Surrogate-model predictions

When a cubic ZrIr3(100)/cubic MgAl2O4(100) stack is calculated with ML-predicted r2SCAN+rVV10 (remark: this method failed a lab check: work of separation), the work of interfacial separation is 2.6 J/m^2.